Estimated by a model fitted to DFT

Cu2O, interstitial Cr atom [+1], cuprite by ML-estimated HSE06 → migration energy 0.59 eV
monoclinic HfO2 (space group P21/c), Sn_Hf-Te_O complex by ML-HSE06 → complex binding energy for total charge 0 0.78 eV